Predictions of a model fitted to DFT (not first-principles results)

* SrAgSCl (R-3m, #166): ML-r²SCAN+rVV10 hole mass 3.2 m_e
* Ag3NbSe2S2 (Cmm2, #35), Sr substituting for Ag, at the allowed chemical potentials that minimize its formation energy: ML-r²SCAN+rVV10 with HSE06 band edges (remark: further charges may be stable) formation energy with Fermi level in mid gap 2.3 eV
* NaAcTiO4 (P4/nmm, #129), temperature: 300: ML-r2SCAN meta-GGA mean lattice thermal conductivity with one isotope of each element at 300 K by the Boltzmann equation in r2SCAN 2.9 W/(m K)
* Hf2In2Cu2Te3S3 (P1, #1): ML-r²SCAN+rVV10 shear modulus 18 GPa
* Sn2Bi2O7 (P-1): ML-r²SCAN+rVV10 formation energy -1.6 eV per atom
* FrLiU2S3O16 (Cc), (22-1) surface, from the bulk band edges: ML-r2SCAN meta-GGA ionization potential 7.9 eV
* Ba2BeAl2S5 (Pnma): ML-r²SCAN+rVV10 mean electron effective mass 0.7 electron masses
* HfW2/Si(100) metal-semiconductor junction: ML-r2SCAN meta-GGA interface energy 0.3 J/m²